Task: estimate the ML-r2SCAN+rVV10 shifted to the HSE06 gap result for C17H16O (P21).
Answer: refractive index at 589 nm (along c) 1.86

Q: What does ML-r2SCAN give for scheelite yttrium lithium fluoride?
A: The Debye temperature of the mean phonon frequency is 563 K.

Q: What does ML-r2SCAN give for Sr<sub>4</sub>Te<sub>3</sub>S (#160)?
A: The r2SCAN gap without the coupling is 2.57 eV.

Q: What does ML-r2SCAN give for Ag<sub>4</sub>Ca<sub>7</sub>Sr<sub>3</sub> (#12)?
A: The lowest plasma frequency is 2.58 eV.

Q: What does ML-r2SCAN give for CoSrOS (#63) (300 K)?
A: The four phonon percent of heat carrying phonons scattering is 10.0.

Q: What does ML-r2SCAN give for Al<sub>2</sub>CoTi<sub>3</sub>C (#227)?
A: The interband ε2 (0.75 eV) is 49.6.

Task: estimate the ML-r2SCAN+U result for Sr2YFeO5 (Cmc21).
Answer: highest phonon frequency 665 cm-1

Task: estimate the ML-r2SCAN result for HfMoSn4 (I4/mcm).
Answer: rms Fermi velocity 4.31 ×10⁵ m/s

Task: estimate the ML-r2SCAN result for Y2Al9InSi4Au2 (P3m1).
Answer: permittivity at 633 nm (ε1) 9.7

Q: What does ML-r2SCAN give for Hf2NbZn2 (Pmmm)?
A: The wavelength (dip in reflectance) is 502 nm.

Q: What does ML-r2SCAN+rVV10 give for a (1 0 0)-oriented LiLaTe<sub>2</sub> surface (#113)?
A: The estimated gap at face is 1.53 eV.

Q: What does ML-r2SCAN give for SrIr2 (P63/mmc)?
A: The least unscreened plasma energy over polarisations is 3.58 eV.

Task: estimate the ML-r2SCAN result for TaTi5Nb6In14Co6 (P-6m2).
Answer: cohesive energy 4.31 eV/atom

Q: What does ML-r2SCAN give for IrCa<sub>3</sub>B<sub>7</sub> (#63)?
A: The Debye temperature is 678 K.

Task: estimate the ML-r2SCAN+U result for NiCo<sub>2</sub>RbF<sub>8</sub> (#9).
Answer: distance to the next valence band of its spin 0.040 eV

Task: estimate the ML-r2SCAN+U result for La4Cu3WO12 (P21/c) (at 300 K).
Answer: median speed (heat carriers) 2.51 km/s

Q: What does ML-r2SCAN with HSE06's shift give for amorphous Al29Y29Hf22Si20 oxide (remark: a learned potential made the glass; this method failed a lab check)?
A: The refractive index at 633 nm is 1.831.

Q: What does ML-r2SCAN+rVV10 with HSE06 band edges give for a LaSb(100) contact to AlGaN<sub>2</sub>(010) [wurtzite (10-10)] (remark: this method failed a lab check)?
A: The hole barrier is 2.46 eV.

Q: What does ML-DD-r2SCANH with spin-orbit coupling give for Ba2Sr4Hf3Sn6O24 (P4/mnc)?
A: The excess of the least direct gap over the band gap by DD-r2SCANH is 0.005 eV.

Q: What does ML-r2SCAN+U give for CuRa<sub>2</sub>TeO<sub>6</sub> (#12)?
A: The largest atomic moment is 0.74 μB.

Q: What does ML-r2SCAN+U give for CoCd<sub>8</sub>Al<sub>3</sub>O<sub>12</sub>F<sub>4</sub> (#9)?
A: The distance to the next conduction band of its spin is 0.37 eV.

Task: estimate the ML-r2SCAN+rVV10 result for Sb<sub>4</sub>BrClF<sub>14</sub> (#63).
Answer: mean phonon frequency 253 cm-1

Task: estimate the ML-r2SCAN result for ScGaSeO6 (P-31c).
Answer: vibrational free energy (50 K) 78.1 meV/atom

Task: estimate the ML-r2SCAN result for MgW<sub>3</sub>As<sub>4</sub> (#44).
Answer: elastic constant (C11) 264 GPa

Q: What does ML-r2SCAN+U give for MoMnBiO<sub>6</sub> (#9)?
A: The distance to the next valence band of its spin is 0.064 eV.

Task: estimate the ML-r2SCAN result for TaTi<sub>2</sub>P<sub>2</sub> (#127) (remark: probably metallic, and in good metals electrons carry most of the heat).
Answer: minimum lattice thermal conductivity 1.25 W/(m K)

Q: What does ML-r2SCAN give for MnTi<sub>4</sub>Sr<sub>6</sub>Te<sub>3</sub>O<sub>21</sub> (#87) (300 K)?
A: The lattice thermal conductivity (c) is 2.76 W/(m K).

Task: estimate the ML-r2SCAN result for CaIr2 (Fd-3m).
Answer: states at Fermi level with spin-orbit coupling 0.81 per eV per atom

Task: estimate the ML-r2SCAN shifted to the HSE06 gap+SOC result for KLu2SbO6 (R3).
Answer: Abbe number 42.8

Task: estimate the ML-r2SCAN+U+rVV10 shifted to the HSE06 gap result for MoCs<sub>2</sub>I<sub>4</sub>F<sub>2</sub> (#12).
Answer: direct absorption at 589 nm 3.1 per μm

Q: What does ML-r2SCAN+rVV10 give for In2TeSe4 (I4/m)?
A: The vibrational free energy (600 K) is -209 meV/atom.

Task: estimate the ML-r2SCAN result for Y2CoZn (Fm-3m).
Answer: states at the Fermi level 0.559 per eV per atom